Rb4LaBi(IO3)10 (C2); ML-DFT-r2SCAN; CBM effective mass: 3.4 m_0
SrAl4SnO2(BO3)4 (P-1); ML-DFT-r2SCAN; CBM effective mass: 1.73 m_0
K2Ho2B2TeO10 (P2_1/c); ML-DFT-r2SCAN; CBM effective mass: 0.75 m_0
NaCs2PrF6 (I4/m); ML-DFT-r2SCAN; CBM effective mass: 0.50 m_0
C17H21NO (P-1); ML-r²SCAN+rVV10; CBM effective mass: 6.6 m_0
LiBS2O8 (P4/ncc); ML-DFT-r2SCAN; CBM effective mass: 0.64 m_0
Ca2Cu4Ge4Se9S (I-42m); ML-DFT-r2SCAN; CBM effective mass: 0.33 m_0
Ba3HfZrF14 (I-42m); ML-DFT-r2SCAN; CBM effective mass: 15.8 m_0